Estimates, from a fitted model

For each compound: ML-estimated volume per atom [Å³]; ML-estimated enthalpy of formation [eV/atom]; ML-estimated Debye temperature θ_D [K]
Ba2YbCu3O6 14.54, -2.1, 331
CrZnO5 13.65, -1.5, 372
ScSeClO3 16.84, -2.2, 310
Cu2PbO3 13.51, -0.9, 250
Dy9Te5O5 21.8, -2.5, 229
Ce2Si0.6B2.4Ru 16.09, -0.69, 326
MgDyAgTe3 28.9, -1.0, 182
LaSeAs2H3O11 12.53, -1.6, 352